Estimates for ideal, clean interfaces

compound	method	remark	work of separation [J/m²]
Fe(110)–Ti-terminated Ti2GaC(0001) interface	ML-estimated r²SCAN+rVV10	this method has passed no lab check, and failed one on pairs that react	4.83